At the ML-DFT-r2SCAN level, HoLiS2 [P-421m, #113] shows a G of 37.0 GPa.
According to ML-r2SCAN with HSE06's shift, amorphous Si0.93Bi0.07O1.96 (remark: a learned potential made the glass; this method failed a lab check) has an estimated E_g (Tauc) of 5.84 eV.
According to ML-DFT-r2SCAN, the (012) surface of CaHoTm2O6 [Pc] has a surface energy γ of 1.17 J/m^2.
At the ML-r2SCAN and r2SCAN+rVV10 level, ordered ZnTe0.25Se0.75 [P-43m, #215] shows a high-frequency relative permittivity of 6.79.
At the ML-DFT-HSE06 level, C7H9BAu3 [P-1, #2] shows an estimated band gap of 2.16 eV.
According to ML-DFT-r2SCAN, GaBe2NiS4 [R3, #146] has a high-frequency relative permittivity of 7.66.
According to ML-r2SCAN+U, V4Si4C5O19 [Cm, #8] has a G of 33.4 GPa.
At the ML-DFT-r2SCAN level, CuInTeS [Cc] (temperature: 300) shows a r2SCAN-BTE orientationally averaged lattice thermal conductivity at 300 K in the isotopically pure limit of 6.5 W m-1 K-1.